Estimated by a model fitted to DFT

formula; symmetry; system; theory; result
zinc-blende gallium(III) antimonide; -; Sc interstitial migration, triply positive; ML-predicted HSE; migration barrier 1.33 eV
diamond cubic elemental silicon; Fd3̄m, #227; Cl at an interstitial site complexed with vanadium at an interstitial site; estimated HSE; E_bind (> 0 is attractive) for neutral pair from neutral constituents 1.41 eV
hexagonal La2O3; P-3m1; Li on La's site next to Mg on La's site; surrogate HSE; E_bind (> 0 is attractive) for (Li_La-Mg_La)³⁻ formed from Li_La²⁻ + Mg_La¹⁻ 0 eV
4H-carborundum; P6₃mc, #186; Ni dopant on a C site complexed with Li at an interstitial site; ML-HSE; E_bind (> 0 is attractive) for (Ni_C-Liᵢ)¹⁻ formed from Ni_C²⁻ + Liᵢ¹⁺ 1.85 eV